Surrogate-model predictions

1. film of P2₁3 PtAl(111) on Fm3̄m Na₂O(111): estimated r²SCAN+rVV10 (remark: this method failed a lab check: work of separation) work of separation W_sep 1.65 J m⁻²
2. I-42m Cu2CdSnTe4(001) on F-43m GaSb(110): estimated r²SCAN+rVV10 work of separation W_sep 0.36 J m⁻²
3. film of I4/mcm Ir₃Si(001) on Pbam Ti₉Se₂(100): estimated r²SCAN+rVV10 work of separation W_sep 5.99 J m⁻²
4. film of I4/mcm Ir₃Si(001) on P6/mmm ThIr₅(101̄0): estimated r²SCAN+rVV10 work of separation W_sep 4.69 J m⁻²
5. film of P6/mmm HfB₂(101̄1) on P4₂/mnm TiO₂(110): estimated r²SCAN+rVV10 (remark: this method failed a lab check: work of separation) work of separation W_sep 1.54 J m⁻²
6. film of Im3̄m Ta(111) on P4/mbm YB₄(100): estimated r²SCAN+rVV10 work of separation W_sep 3.31 J m⁻²
7. film of P4₂/mnm TaO₂(110) on Cmcm CrB(010): estimated r²SCAN+rVV10 work of separation W_sep 3.03 J m⁻²
8. film of P4/mmm TiAlN₂(001) [rock salt (100)] on Fd3̄m PrMg₂(100): estimated r²SCAN+rVV10 work of separation W_sep 1.69 J m⁻²